SnV4O9 (P4/n), (001) surface, from the bulk band edges by ML-HSE06 -> ionization energy 6.1 eV
LaIn2Br5 (C2/c), (110) surface, from the bulk band edges by ML-HSE06 -> ionization energy 6.1 eV
(010)-oriented monoclinic barium magnesium disilicate surface (C2/c), from the bulk band edges by ML-r²SCAN -> ionization energy 4.0 eV
(001)-oriented triclinic InFe7O12 surface (P-1), from the bulk band edges by ML-HSE06 -> ionization energy 6.9 eV